## amorphous Nb55Ta27Ti18 oxide
ML-r²SCAN results
remark: a learned potential made the glass
low-frequency dielectric constant: 23

## glassy Zr0.74Nb0.26Ox
ML-r²SCAN results
remark: a learned potential made the glass
low-frequency dielectric constant: 24

## glassy Nb0.38Ti0.35La0.27Ox
ML-r²SCAN results
remark: a learned potential made the glass
low-frequency dielectric constant: 26

## amorphous Sb6Se74Ge20
ML-r²SCAN results
remark: a learned potential made the glass
low-frequency dielectric constant: 9

## glassy Ti0.55Si0.29Ga0.16Ox
ML-r²SCAN results
remark: a learned potential made the glass
low-frequency dielectric constant: 14

## glassy Te0.85In0.15Ox
ML-r²SCAN results
remark: a learned potential made the glass
low-frequency dielectric constant: 21

## glassy Se0.65N0.2H0.15 (2.447 g/cc)
ML-r²SCAN results
remark: a learned potential made the glass
low-frequency dielectric constant: 11

## glassy S0.86Zn0.14
ML-r²SCAN results
remark: a learned potential made the glass
low-frequency dielectric constant: 6.3

## glassy Hf0.52Ta0.22W0.2La0.06Ox
ML-r²SCAN results
remark: a learned potential made the glass
low-frequency dielectric constant: 17

## amorphous Si46B39Zn15 oxide
ML-r²SCAN results
remark: a learned potential made the glass
low-frequency dielectric constant: 4.6

## glassy Pb0.62W0.38Ox
ML-r²SCAN results
remark: a learned potential made the glass
low-frequency dielectric constant: 19

## glassy silicon magnesium calcium oxynitride (Si0.72Mg0.17Ca0.11O0.639N0.721)
ML-r²SCAN results
remark: a learned potential made the glass
low-frequency dielectric constant: 9

## glassy silicon aluminum barium oxynitride (Si0.56Al0.26Ba0.18O0.709N0.654)
ML-r²SCAN results
remark: a learned potential made the glass
low-frequency dielectric constant: 9

## amorphous Al63Hf23La10Sr4 oxide
ML-r²SCAN results
remark: a learned potential made the glass
low-frequency dielectric constant: 13

## amorphous Ti65La27Ge8 oxide
ML-r²SCAN results
remark: a learned potential made the glass
low-frequency dielectric constant: 25

## glassy Zn0.64Al0.18Sn0.18Ox
ML-r²SCAN results
remark: a learned potential made the glass
low-frequency dielectric constant: 13

## amorphous Zr62Pd38 oxide
ML-r²SCAN results
remark: a learned potential made the glass
low-frequency dielectric constant: 21

## glassy Se0.53Sb0.36Sn0.11
ML-r²SCAN results
remark: a learned potential made the glass
low-frequency dielectric constant: 33

## amorphous Zn53Mg18W17Sb12 oxide
ML-r²SCAN results
remark: a learned potential made the glass
low-frequency dielectric constant: 14

## glassy H0.39N0.31Al0.3 (2.188 g/cc)
ML-r²SCAN results
remark: a learned potential made the glass
low-frequency dielectric constant: 6.6

## amorphous In90La10 oxide
ML-r²SCAN results
remark: a learned potential made the glass
low-frequency dielectric constant: 17

## glassy silicon aluminum oxynitride (Si0.93Al0.07O1.152N0.542)
ML-r²SCAN results
remark: a learned potential made the glass
low-frequency dielectric constant: 5.5

## glassy In0.79Ti0.15Zn0.06Ox
ML-r²SCAN results
remark: a learned potential made the glass
low-frequency dielectric constant: 18

## glassy Se0.48Sb0.34Si0.18
ML-r²SCAN results
remark: a learned potential made the glass
low-frequency dielectric constant: 15